K5(O2)Br3 [P4/mmm], K–Br antisite pair, charge: 0 by ML-r2SCAN → antisite pair formation energy (nearby sites) 2.63 eV
VNiSn [F-43m], Sn–V antisite pair, charge: 0 by ML-r2SCAN → antisite pair formation energy (nearby sites) 1.73 eV
PdCuBe4 [F-43m], Cu–Pd antisite pair, charge: 0 by ML-r2SCAN → antisite pair formation energy (nearby sites) 0.22 eV
Sr3In(BO3)3 [R-3], Sr–In antisite pair, charge: 0 by ML-r2SCAN → antisite pair formation energy (nearby sites) 1.35 eV